Calculated results with some random noise added

HfZrO$_{4}$ (Pc), Sc$_{Hf}$–W$_{Hf}$, alloy with ordered site occupancy / approximate HSE06 / transition level above valence band (-1/-2): 4.68 eV
Si$_{2}$N$_{2}$O (Cmc2$_{1}$), H$_{i}$–H$_{i}$ / approximate HSE06 / transition level above valence band (+2/0): 1.48 eV
C (Fd-3m), Al on C's site next to N on C's site / approximate HSE06 / binding energy (positive if they attract) (Al_C(-1) + N_C(+1) → Al_C–N_C(0)): 2.95 eV
HfO2 (P21/c), N migration by the vacancy mechanism, monoclinic, on O's site, paired with a vacancy of O, charge +1 / approximate r2SCAN / migration barrier (along [1 -1 0]): 1.72 eV